Estimates, from a fitted model

Columns: ML-estimated Youngs modulus [GPa]; ML-estimated bulk modulus B [gigapascals]
HfTiWC3 | 480, 285
Ga0.33Ni0.67 | 160, 175
ordered Ti1.5Zr1.5NbO | 180, 154
Ta6Ti4GaPb3C6 | 230, 177
FeSi3 | 260, 150
Ta0.53Fe0.47 | 260, 243
TaC0.7425N0.2475 | 490, 354
Al0.8Co6.32W0.8272P0.0528 | 260, 208